Q: What does ML-HSE give for CaNaO4Pa (space group Imma, orthorhombic)?
A: The estimated bandgap is 5.27 eV.

Task: estimate the ML-r²SCAN result for a (110)-oriented AlRh surface (space group P4/mmm, tetragonal).
Answer: work function φ 4.90 eV

Task: estimate the ML-r²SCAN result for the (20-21) surface of SrCu3S3 (space group P63/m).
Answer: specific surface energy 0.45 J m⁻²

Task: estimate the ML-r²SCAN result for Si0.5Ta0.37Sc0.13O2.12 glass (remark: a learned potential made the glass).
Answer: energy of formation -3.01 eV atom⁻¹

Task: estimate the ML-r²SCAN+rVV10 with HSE06 band edges result for the Pd(111)/CaTiO3(001) (orthorhombic perovskite type) interface.
Answer: Schottky barrier height for electrons 0.75 eV

Task: estimate the ML-r²SCAN+rVV10 result for an Al(100) (Fm-3m)/LiNbO2(0001) (P6_3/mmc) stack (remark: this method failed a lab check).
Answer: ideal work of separation (W_sep) 0.73 J m⁻²

Q: What does ML-HSE give for a (21-1)-oriented F5NiSr surface (space group P2_1/c, monoclinic) (from the bulk band edges)?
A: The VBM depth below vacuum is 9.61 eV.

Task: estimate the ML-r²SCAN with HSE06 band edges result for a Hf_Ta center in LaMgO6SrTa (space group Pc, monoclinic) (remark: further charges may be stable).
Answer: (+/0) CTL above the VBM 0.65 eV

Task: estimate the ML-r²SCAN+rVV10 result for C17H13NO2 (space group P2_1, monoclinic).
Answer: estimated bandgap 2.81 eV

Q: What does ML-r²SCAN+rVV10 give for C20H16MnN6O10 (space group P-1)?
A: The shear modulus μ is 9.6 GPa.

Task: estimate the ML-r²SCAN+rVV10 with HSE06 band edges result for monolayer MoSi2N4 on RuAl(110) (remark: this method failed a lab check).
Answer: Schottky barrier height for electrons 0.62 eV

Q: What does ML-r²SCAN give for the (001) surface of K4Ta2O7 (space group C2/m)?
A: The specific surface energy is 0.33 J m⁻².